# Properties predicted by machine learning for real and hypothetical materials (not calculations)

| Compound | Space group | System | Theory | Remark | Result |
|---|---|---|---|---|---|
| Mg3Cd13 | P4mm | - | ML-r2SCAN | - | plasma frequency 7.1 eV |
| calcium vanadium mercury oxide CaV2Hg4O9 | #58 | - | ML-r2SCAN | without LO-TO splitting | highest optical phonon frequency at Γ 911 1/cm |
| C2H5N3Se2 | P21 | - | ML-r2SCAN+rVV10 | - | bulk modulus K 15 GPa |
| In0.1875Al0.8125As0.875Sb0.125–In0.5Ga0.5As0.875P0.125 heterointerface grown on InP(001) | - | - | ML-HSE06 + SOC | this method failed a lab check | conduction band discontinuity ΔEc (positive if higher in In0.5Ga0.5As0.875P0.125) -0.8 eV |
| InSe monolayer on a Ru (0001) electrode | - | - | ML-r2SCAN+rVV10 with HSE06 band edges | this method failed a lab check | n-SBH 0.5 eV |
| amorphous In0.41Hf0.32Sn0.18W0.09Ox | - | - | ML-r2SCAN with HSE06's shift | a learned potential made the glass; this method failed a lab check | estimated Tauc bandgap Eg 3.6 eV |
| TiAl3 contact to GaAs (001) | - | - | ML-r2SCAN | - | γ_int 0.9 J/m2 |
| TiAl-terminated Ti3AlN (001)–In (101) interface | - | - | ML-r2SCAN+rVV10 | this method failed a lab check | reversible work per unit area to separate the interface into two free surfaces 2.0 J/m2 |
| scandium magnesium germanide Sc4MgGe3 | #123 | (001) face | ML-r2SCAN | - | surface energy γ 1.0 J/m2 |
| β-In0.25Ga1.75O3/β-Al0.75In0.5Ga0.75O3 on β-Al0.75Ga1.25O3(010) | - | - | an ML model of a dielectric-dependent hybrid + SOC | this method failed a lab check | conduction band discontinuity ΔEc (positive if higher in β-Al0.75In0.5Ga0.75O3) 0.2 eV |
| CeNb6Si2B6 | #193 | (0001) face | an ML model of the study of adsorption in HSE06+D4 (starting from r2SCAN+rVV10's structures) | - | energy change on sulfur adsorption using the HSE06 hybrid functional with Grimme's D4 dispersion -3.6 eV |
| amorphous LaYScOx (La:Y:Sc = 40:39:21) | - | - | an ML model of a learned potential | - | density 5.1 g/cm3 |
| MnSb3(PO4)6 | #1 | - | ML-r2SCAN+U and HSE06 | - | ε(0) 7 |
| Ag2CdZn3K2S8 | #1 | - | ML-r2SCAN | - | electronic part of the relative permittivity at the r²SCAN level 5.9 |
| Zn6Ge3Te4S8 | #121 | - | ML-r2SCAN+rVV10 | - | average electron effective mass 0.4 mₑ |
| Y6BeI12 | C2/c | - | ML-HSE06 | - | estimated electronic band gap 0.8 eV |
| NbN (110)–Nb (110) interface | - | - | ML-r2SCAN+rVV10 | this method failed a lab check | reversible work per unit area to separate the interface into two free surfaces 4.2 J/m2 |
| amorphous Hf0.59Al0.23Ti0.18Ox | - | - | ML-r2SCAN+rVV10 | a learned potential made the glass | ΔEf -3.6 eV per atom |
| rubidium cesium tantalum selenide Rb2CsTaSe4 | #121 | - | ML-r2SCAN+rVV10 | - | enthalpy of formation -1.3 eV per atom |
| silver mercury indium telluride AgHg2InTe4 | #121 | (001) face | ML-r2SCAN | - | ionization potential (IP) 5.3 eV |
| strontium copper tungstate | #87 | - | ML-r2SCAN+U and HSE06 | - | ε∞ 4.4 |
| C8H4N2 | #14 | - | ML-r2SCAN | - | shear elastic modulus 5 GPa |
| La-Mg-Ti compound LaMgTi2 | #1 | - | ML-r2SCAN | - | estimated electronic band gap 0.0 eV |
| manganese monoboride | #62 | - | ML-r2SCAN | - | enthalpy of formation -0.5 eV per atom |